Estimates for ideal, clean interfaces

Crystal, Theory, Remark, Result
SrNbO3(100) [Pnma]/CaF2(110) [Fm-3m], ML-predicted r2SCAN+rVV10, this method failed a lab check: work of separation, interface separation energy 1.1 J/m^2
ZnSiN2(120) [Pna21]/MgSiN2(120) [Pna21], ML-predicted r2SCAN+rVV10, -, interface separation energy 4.9 J/m^2
ZrO2(111) [Fm-3m]/KPrS2(10-14) [R-3m], ML-predicted r2SCAN+rVV10, -, interface separation energy 0.6 J/m^2
Rh(110) [Fm-3m]/Rb2Se(110) [Fm-3m], ML-predicted r2SCAN+rVV10, this method failed a lab check: work of separation, interface separation energy 1.2 J/m^2
Pt(111) on Al-ended V2AlC(0001) (211 MAX structure), ML-predicted r2SCAN+rVV10, "this method has passed no lab check, and failed one on pairs that react", work of interfacial separation per unit area 5.1 J/m^2
Al(111) [Fm-3m]/ZrRu(111) [Pm-3m], ML-predicted r2SCAN+rVV10, -, interface separation energy 4.5 J/m^2
Zr3AlN(001) [Cmcm]/Ti(0001) [P63/mmc], ML-predicted r2SCAN+rVV10, -, interface separation energy 3.7 J/m^2
Im-3m W(110) on Pm-3m MgAu(100), ML-predicted r2SCAN+rVV10, -, interface separation energy 3.1 J/m^2
P-4m2 AlInAs2(001) [zincblende (100)] on P4/n SrBr2(001), ML-predicted r2SCAN+rVV10, -, interface separation energy 0.3 J/m^2
Pt3Si(110) [C2/m]/ZrSi(001) [Cmcm], ML-predicted r2SCAN+rVV10, -, interface separation energy 3.8 J/m^2
Li3N(11-20) [P6/mmm]/TmOI(001) [P4/nmm], ML-predicted r2SCAN+rVV10, -, interface separation energy 0.6 J/m^2
Cr(110) on top of monazite-type LaPO4(010), ML-predicted r2SCAN+rVV10, this method failed a lab check: a work of adhesion's change between two substrates, work of interfacial separation per unit area 0.8 J/m^2